Surrogate-model predictions

Nb3Sn(100) (Pm-3n) on ZrGe2(001) (Cmcm) by ML-estimated r2SCAN+rVV10 => work per unit area to separate the interface into two free surfaces 3.18 J m-2
TiSb2(101) (I4/mcm) on Ni(100) (Fm-3m) by ML-estimated r2SCAN+rVV10 => work per unit area to separate the interface into two free surfaces 3.2 J m-2
Cr(111) (Im-3m) on V6Si5(110) (Ibam) by ML-estimated r2SCAN+rVV10 => work per unit area to separate the interface into two free surfaces 4.11 J m-2
YGa2(10-11) (P6/mmm) on Hf3Te2(001) (I4/mmm) by ML-estimated r2SCAN+rVV10 => work per unit area to separate the interface into two free surfaces 0.65 J m-2
TaSi2(10-11) (P6422) on HfO2(100) (P42/nmc) by ML-estimated r2SCAN+rVV10 (remark: this method failed a lab check: work of separation) => work per unit area to separate the interface into two free surfaces 1.5 J m-2
Na(110) (Im-3m) on IrGe4(0001) (P3121) by ML-estimated r2SCAN+rVV10 => work per unit area to separate the interface into two free surfaces 1.36 J m-2
LaPt2(110) (Fd-3m) on GdScO3(001) (Pnma) by ML-estimated r2SCAN+rVV10 (remark: this method failed a lab check: work of separation) => work per unit area to separate the interface into two free surfaces 1.92 J m-2
LaZn5(0001) (P6/mmm) on PrHg(110) (Pm-3m) by ML-estimated r2SCAN+rVV10 => work per unit area to separate the interface into two free surfaces 2.16 J m-2
V3B2(100) (P4/mbm) on Pd(100) (Fm-3m) by ML-estimated r2SCAN+rVV10 => work per unit area to separate the interface into two free surfaces 5.09 J m-2
Zr5Si3(10-11) (P63/mcm) on Sr2NBr(10-14) (R-3m) by ML-estimated r2SCAN+rVV10 (remark: this method failed a lab check: work of separation) => work per unit area to separate the interface into two free surfaces 1.68 J m-2
PbS(111) (Fm-3m) on ZrS2(0001) (P-3m1) by ML-estimated r2SCAN+rVV10 => work per unit area to separate the interface into two free surfaces 0.28 J m-2
Pnma SrIn2O4(101) on P63mc GaN(10-10) by ML-estimated r2SCAN+rVV10 => work per unit area to separate the interface into two free surfaces 1.6 J m-2
Sr(111) deposited on NbB(010) by ML-estimated r2SCAN+rVV10 (remark: this method has passed no lab check, and failed one on pairs that react) => reversible work per unit area to separate the interface into two free surfaces 1.66 J m-2
V(110) deposited on Mo2C(111) by ML-estimated r2SCAN+rVV10 (remark: this method has passed no lab check, and failed one on pairs that react) => reversible work per unit area to separate the interface into two free surfaces 4.72 J m-2
RbLuSe2(10-14) (R-3m) on InP(110) (F-43m) by ML-estimated r2SCAN+rVV10 => work per unit area to separate the interface into two free surfaces 0.65 J m-2
Ta2Ni(211) (I4/mcm) on MoN(11-20) (P63mc) by ML-estimated r2SCAN+rVV10 => work per unit area to separate the interface into two free surfaces 4.83 J m-2